Output of a DFT surrogate for possibly hypothetical materials (not simulated directly).

ML-RPBE run on ZrMgGa in P-62m, (11-21) surface finished: Ead of H using RPBE = -0.95 eV
ML-r2SCAN+rVV10 run on tetragonal TeO2 (110) covered by cubic HfN (100) (remark: this method failed a lab check) finished: interfacial work of separation = 2.81 J/m²
ML-HSE06 + spin-orbit coupling run on junction between Al0.6875In0.3125P and Al0.8125Ga0.1875As0.375P0.625 (substrate: GaAs(001)) (remark: this method failed a lab check) finished: conduction band offset (Al0.8125Ga0.1875As0.375P0.625 relative to In0.3125Al0.6875P) = -0.06 eV
ML-r2SCAN+rVV10 run on Li3Zn3Ge5 in P6_3mc, hexagonal, (10-10)-oriented surface finished: electron work function = 3.82 eV
ML-r2SCAN+D3 run on amorphous Ge–Te (58 at.% Ge and 42 at.% Te) (remark: a learned potential made the glass) finished: formation energy = 0.07 eV/atom
an ML model of a learned potential run on amorphous SiLaTiMgOx (Si:La:Ti:Mg = 66:17:10:7) finished: dens. = 3.10 g/cm3
ML-r2SCAN+rVV10 with HSE06 band edges run on I41/amd ScPO4(100) on P42/nmc ZrO2(001) finished: valence band offset (ScPO4 relative to ZrO2) = -0.09 eV
ML-RPBE run on Th2Rh2Ag in Fdd2, (111) surface finished: Ead of N using RPBE = -1.38 eV
ML-r2SCAN run on Zn3PtO5 in C2/m, monoclinic finished: formation enthalpy = -1.25 eV/atom
ML-r2SCAN with HSE06 band edges run on aluminium tantalate in C2/m, monoclinic, substitutional titanium impurity at the tantalum site, in the growth that favours it most (remark: further charges may be stable) finished: defect formation energy with EF halfway between the VBM and CBM = 0.38 eV
ML-PBEsol run on CaHf2N3 in P4/m, tetragonal, (310)-oriented surface finished: specific surface energy = 1.36 J/m²
ML-r2SCAN run on TaMn6NbGa3C2 in Pmmm, orthorhombic finished: shear modulus G = 86 GPa
ML-r2SCAN run on In5VMo2O16 in P2/c, monoclinic, temperature: 300 finished: isotropic average of the lattice thermal conductivity tensor at room temperature without isotopic disorder (phonon Boltzmann equation, r2SCAN meta-GGA) = 2.52 W/mK
ML-r2SCAN+rVV10 run on PtS2 monolayer in contact with Fe (100) finished: unrelaxed work of separation W_sep = 3.29 J/m²
ML-r2SCAN run on ZrMn4Co8Ga3 in Pm-3m, cubic, (210)-oriented surface finished: specific surface energy = 2.23 J/m²
ML-r2SCAN run on ScAg2BW2O10 in P2/m, monoclinic finished: effective mass of a hole (m*h) = 5.0 m₀
ML-r2SCAN+rVV10 run on amorphous Al81B19 oxynitride with 50% N (remark: a learned potential made the glass) finished: tensile modulus = 185 GPa
ML-r2SCAN run on NdFeAl4 in Pmma, orthorhombic, (001)-oriented surface finished: electron work function = 3.23 eV
ML-r2SCAN+rVV10 run on Li3ZnAsSe in R-3m, neutral Se vacancy, Se-rich finished: formation energy = 5.04 eV
ML-r2SCAN+U run on Sr9Mn2Co3Po3O25 in P3_1, trigonal finished: formation enthalpy = -2.20 eV/atom
ML-r2SCAN+rVV10 run on amorphous ZrSrBiOx (Zr:Sr:Bi = 60:33:7) (remark: a learned potential made the glass) finished: dens. = 5.31 g/cm3
ML-r2SCAN+rVV10 with HSE06 band edges run on orthorhombic RuGa2 (001) covered by TaN (10-11) [P-6m2] (remark: this method failed a lab check) finished: ΦBn = 0.80 eV
ML-r2SCAN+rVV10 run on Bi2SbO2S2F in I4mm, tetragonal, (110)-oriented surface finished: specific surface energy = 0.55 J/m²
ML-r2SCAN run on MgPd2Si2 in Fmmm, orthorhombic, (001)-oriented surface finished: electron work function = 4.02 eV